Output of a DFT surrogate for possibly hypothetical materials (not calculations):

ML-r2SCAN+rVV10 with HSE06 band edges gives CuAu(101) on PbF2(110) (fluorite structure) an n-type barrier height of 2.6 eV.

ML-r2SCAN+rVV10 with HSE06 band edges gives YPO4 (100) covered by Ag (111) an n-type barrier height of 3.6 eV.

ML-r2SCAN+rVV10 with HSE06 band edges predicts that SrMoO4 (112) covered by NiAl (110) has an n-type barrier height of 0.8 eV.

ML-r2SCAN+rVV10 with HSE06 band edges predicts that Pb(001) on LaInO3(001) (orthorhombic perovskite structure) has an n-type barrier height of 1.5 eV.

ML-r2SCAN+rVV10 with HSE06 band edges gives β-gallia-structured Ga2O3 (100) covered by Ni (001) an n-type barrier height of 0.5 eV.

ML-r2SCAN+rVV10 with HSE06 band edges gives Mg-ended KMgF3 (001) covered by Al3Sc (111) an n-type barrier height of 3.8 eV.

ML-r2SCAN+rVV10 with HSE06 band edges predicts that BaO (001) covered by Ir (111) has an n-type barrier height of 2.1 eV.

ML-r2SCAN+rVV10 with HSE06 band edges predicts that Sr-ended SrZrO3 (101) covered by Zn (0001) has an n-type barrier height of 1.8 eV.

ML-r2SCAN+rVV10 with HSE06 band edges gives Pd(001) on YPO4(100) (zircon structure) an n-type barrier height of 4.2 eV.

ML-r2SCAN+rVV10 with HSE06 band edges predicts that YAlO3 (100) covered by Pb (111) has an n-type barrier height of 3.1 eV.

ML-r2SCAN+rVV10 with HSE06 band edges predicts that Ca-ended CaZrO3 (010) covered by Pd (111) has an n-type barrier height of 2.7 eV.

ML-r2SCAN+rVV10 with HSE06 band edges gives Pd(001) on NaCl(001) (rock salt structure) an n-type barrier height of 2.9 eV.